Surrogate-model predictions

We ran ML-estimated HSE06 on interstitial Pt diffusion in ZnSe [F-43m] (zinc-blende, charge 0) and found that its migration barrier is 0.7 eV.
We ran ML-HSE06 on interstitial Ni in the +4 charge state in TiO2 (anatase) and found that its long-range migration barrier is 1.37 eV.
We ran surrogate r2SCAN on migration of interstitial Fe in Si [Fd-3m] (diamond-cubic, charge +2) and found that its energy barrier for diffusion (excluding formation) is 0.75 eV.
When Ge_Zn with a neighbouring V_Zn in the -2 charge state in wurtzite ZnO is calculated with ML-predicted r2SCAN, the rate-limiting migration barrier is 1.31 eV.
We ran surrogate r2SCAN on Be_Sn–V_Sn pair [-6] in SnO2 [P42/mnm] (rutile) and found that its migration barrier is 1.76 eV.
When As_Si bound to a nearest-neighbour Si vacancy in the -1 charge state in 4H-SiC is calculated with ML-estimated r2SCAN, the kinetic barrier to long-range diffusion is 3.92 eV.
When Cl migration by the interstitial mechanism in MgO [Fm-3m] (rock-salt, charge -1) is calculated with surrogate r2SCAN, the activation energy for migration is 1.08 eV.
When the -1 state of As(O) diffusing via V(O) in HfSiO4 [I41/amd] (zircon-type) is calculated with estimated HSE06, the hopping barrier for long-range diffusion is 4.19 eV.
When the Pd_C-V_C pair, q = 0 in C [Fd-3m] (diamond-cubic) is calculated with ML-estimated r2SCAN, the migration barrier is 8.61 eV.
We ran estimated r2SCAN on niobium migration by the vacancy mechanism in TiC [Fm-3m] (rock-salt, on C's site, paired with a vacancy of C) and found that its migration barrier is 4.93 eV.
When Ni_int in the +3 charge state in In2O3 [Ia-3] (bixbyite) is calculated with ML-estimated HSE06, the energy barrier for diffusion (excluding formation) is 1.04 eV.
We ran ML-r2SCAN on the 0 state of diffusing Mn interstitials in ZnTe [F-43m] (zinc-blende) and found that its energy barrier for diffusion (excluding formation) is 0.42 eV.
When Sb atom at an interstitial site carrying total charge +1 in zinc-blende BAs is calculated with ML-estimated r2SCAN, the migration energy is 1.67 eV.
When the interstitial Hf atom in charge state +2 in zinc-blende GaSb is calculated with ML-predicted r2SCAN, the migration barrier is 1.46 eV.